Estimates for ideal, clean interfaces

{"formula": "orthorhombic MoGe2(001)/tetragonal TiH2(101) interface", "xc": "ML-r2SCAN+rVV10", "work of separation [J/m²]": 2.46}
{"formula": "orthorhombic Pd3Te2(110)/rhombohedral NaYS2(0001) interface", "xc": "ML-r2SCAN+rVV10", "remark": "this method failed a lab check: work of separation", "work of separation [J/m²]": 0.6}
{"formula": "P42/mnm CoGa3(111) on P6/mmm MgB2(10-11)", "xc": "ML-r2SCAN+rVV10", "work of separation [J/m²]": 1.95}
{"formula": "P63/mmc Mg(10-10) on P213 CoSi(100)", "xc": "ML-r2SCAN+rVV10", "work of separation [J/m²]": 2.19}
{"formula": "F-43m GaSb(110) on R-3m KErS2(10-14)", "xc": "ML-r2SCAN+rVV10", "work of separation [J/m²]": 0.41}
{"formula": "cubic NbO(100)/cubic CuS2(100) interface", "xc": "ML-r2SCAN+rVV10", "work of separation [J/m²]": 3.81}
{"formula": "rhombohedral NdAlO3(10-14)/cubic LiCl(100) interface", "xc": "ML-r2SCAN+rVV10", "work of separation [J/m²]": 0.6}
{"formula": "orthorhombic YGe(010)/cubic Na(110) interface", "xc": "ML-r2SCAN+rVV10", "work of separation [J/m²]": 0.95}
{"formula": "tetragonal Sr4P2O(101)/orthorhombic BaSiO3(001) interface", "xc": "ML-r2SCAN+rVV10", "work of separation [J/m²]": 0.83}
{"formula": "hexagonal Nb2AlC(0001)/rhombohedral TlBiS2(0001) interface", "xc": "ML-r2SCAN+rVV10", "remark": "this method failed a lab check: work of separation", "work of separation [J/m²]": 1.07}
{"formula": "Pb(001) on Y2Si2O7(110) (thortveitite structure)", "xc": "ML-r2SCAN+rVV10", "remark": "this method failed a lab check: a work of adhesion's change between two substrates", "work of separation [J/m²]": 0.46}
{"formula": "Fd-3m Bi2Ru2O7(111) on Pm-3n V3Sb(111)", "xc": "ML-r2SCAN+rVV10", "work of separation [J/m²]": 4.52}
{"formula": "cubic VTc(100)/orthorhombic ZrSi2(010) interface", "xc": "ML-r2SCAN+rVV10", "work of separation [J/m²]": 4.96}
{"formula": "trigonal BaSb2O6(11-20)/triclinic HfZrO4(110) [baddeleyite (110)] interface", "xc": "ML-r2SCAN+rVV10", "work of separation [J/m²]": 1.37}
{"formula": "F-43m GaSb(110) on P42/mnm CoF2(101)", "xc": "ML-r2SCAN+rVV10", "work of separation [J/m²]": 0.56}
{"formula": "tetragonal V8N(110)/cubic GaN(110) interface", "xc": "ML-r2SCAN+rVV10", "remark": "this method failed a lab check: work of separation", "work of separation [J/m²]": 3.29}